ML estimates for real and hypothetical materials (not first-principles results):

With ML-r²SCAN+rVV10 with HSE06 band edges, we obtain for the cubic BaF2(110)/trigonal HfS2(0001) heterojunction a hole barrier from BaF2 into HfS2 of -1.61 eV.

Calculations on PaTiTe2 in Pbcn with ML-HSE06+D3 yield a predicted Eg of 0.00 eV.

With ML-r²SCAN+rVV10, we obtain for bilayer CoSb2O3Br2 (remark: this method failed a lab check) an interfacial work of separation of 0.251 J/m2.

With ML-r²SCAN with hybrid band edges, we obtain for amorphous Al0.9Mg0.1O1.45 on SiGe (remark: a learned potential made the glass; this method failed a lab check) a conduction band offset (CBO, Al0.9Mg0.1O1.45 relative to SiGe) of 2.07 eV.

Calculations on Cu3MnTa3O11 in Cc, monoclinic (temperature: 300) with ML-r2SCAN meta-GGA yield an isotropic average of the lattice thermal conductivity tensor at 300 K without isotopic disorder (phonon Boltzmann equation, r2SCAN meta-GGA) of 1.80 W/m·K.

With ML-r2SCAN meta-GGA, we obtain for Ba2Ga4Pd3Pt3 in P21, monoclinic a shear modulus of 29.1 GPa.

Calculations on a film of TaZn on a-HfO2 with ML-r2SCAN meta-GGA (remark: a learned potential made the glass; this method failed a lab check) yield a WF_eff of 3.80 eV.

With ML-r2SCAN meta-GGA, we obtain for ScY on amorphous HfSiO4 (remark: a learned potential made the glass; this method failed a lab check) a WF_eff of 3.69 eV.